Estimates for ideal, clean interfaces

compound & functional & work of separation per unit area [J/m²] \\
\hline
discandium carbide (0001)/nickel(II) sulfide (10$\bar{1}$1) interface & surrogate r2SCAN+rVV10 & 3.58 \\